Rough figures, taken from calculations and perturbed at random

With approximate HSE06, we obtain for a fluorine–titanium defect pair (F$_{\mathrm{O}}$–Ti$_{\mathrm{Hf}}$) in ordered Hf$_{0.5}$Zr$_{0.5}$O$_2$ in Pc, no. 7 (ordered alloy structure) a trap level E$_t$ − E$_v$ (0/1+) of 3.18 eV. With approximate HSE06, we obtain for a magnesium–magnesium defect pair (Mg$_{\mathrm{Si}}$–Mg$_{\mathrm{Si}}$) in 4H-SiC in P6$_3$mc, no. 186 (remark: Mg_Si–Mg_Si can rearrange into a lower defect) a trap level E$_t$ − E$_v$ (0/1+) of 0.41 eV. Calculations on a lanthanum–nitrogen defect pair (La$_{\mathrm{Hf}}$–N$_{\mathrm{O}}$) in monoclinic HfO$_2$ in P2$_1$/c, no. 14 with approximate HSE06 (remark: La_Hf–N_O(+1) has rearranged away from the named sites; the host may rearrange around La_Hf–N_O(+1); La_Hf–N_O(0) has rearranged away from the named sites; the host may rearrange around La_Hf–N_O(0)) yield a trap level E$_t$ − E$_v$ (0/1+) of 2.24 eV. Calculations on a carbon–carbon defect pair (C$_{\mathrm{Ga}}$–C$_{\mathrm{Ga}}$) in GaN with approximate HSE06 yield a trap level E$_t$ − E$_v$ (0/1+) of 2.89 eV. With approximate HSE06, we obtain for Be on Ga's site next to Zn on Ga's site in beta-Ga2O3 in C2/m a trap level E$_t$ − E$_v$ (1−/0) of 1.59 eV. With approximate HSE06, we obtain for a nitrogen–strontium defect pair (N$_{\mathrm{O}}$–Sr$_{\mathrm{Zr}}$) in monoclinic ZrO$_2$ in P2$_1$/c, no. 14 (remark: N_O–Sr_Zr(0) has rearranged away from the named sites; the host may rearrange around N_O–Sr_Zr(0)) a trap level E$_t$ − E$_v$ (1−/0) of 2.33 eV.